Surrogate-model predictions

1. 3C-SiC, nearest-neighbour configuration of the Be_C substitutional defect and B at a site normally held by Si: estimated HSE06 (remark: shallow levels aren't counted) transition level for -1/-2 relative to the VBM 1.89 eV